Learned estimates of DFT results for known or invented materials (not first-principles results)

ML-hybrid DFT (HSE06) gives the (211) Hg<sub>2</sub>Ni<sub>3</sub>TeO<sub>8</sub> surface (P4<sub>3</sub>32) (from the bulk band edges) an ionization potential of 6.77 eV.
ML-hybrid DFT (HSE06) predicts that LaHfSbO6 (P21/m) has a predicted band gap of 4.91 eV.